Estimates from a network trained on simulations for real and hypothetical materials (not calculations):

| Formula | Symmetry | Functional | Predicted energy band gap [eV] |
|---|---|---|---|
| Tl₂NpO₂F₄ | C2/m, no. 12 | ML-r²SCAN | 1.74 |